tetragonal Sr6(BN4O16)(NO4) (I-4c2), at 300 K; ML-r2SCAN; four phonon percent of heat carrying phonons scattering 33.1
orthorhombic BaCu2O3 (Cmmm); ML-r2SCAN shifted to the HSE06 gap; estimated onset above band gap 0.383 eV
tetragonal K2GeSe3 (I-4); ML-HSE06; estimated least direct gap 2.77 eV
rhombohedral ZrSnO3 (R-3), Nb_{Zr} defect; ML-r2SCAN+rVV10, against HSE06's band edges; defect's deepest level, from the nearer band edge 1.17 eV
tetragonal CaTiIr2 (P4/mmm), neutral V_{Ca} defect, Ca-rich; ML-r2SCAN; unrelaxed formation energy 2.67 eV
triclinic Na2BeAg2AsH3O7 (P-1); ML-r2SCAN shifted to the HSE06 gap; refractive index at 589 nm 1.79
monoclinic La2MoAl2 (C2/m); ML-r2SCAN; interband ε2 (2 eV) 22.9
rhombohedral gallium ferrite (FeGaO3) (R-3), V_{Ga} defect, in the growth that favours it most; ML-r2SCAN with HSE06 band edges (remark: further charges may be stable); formation energy with Fermi level at valence band top (charge +2) 2.43 eV
tetragonal ScAg15Ge4 (P4/mmm); ML-r2SCAN; lowest plasma frequency 4.88 eV
rhombohedral ordered Ga0.5Al0.5F3 (R32); ML-r2SCAN; highest phonon frequency 738 cm-1
rhombohedral SrLaPS (R3m); ML-r2SCAN+rVV10; vibrational free energy (100 K) 26.3 meV/atom
orthorhombic Sc7Pd2Te2 (Imm2); ML-r2SCAN; interband ε2 (1.25 eV) 23.7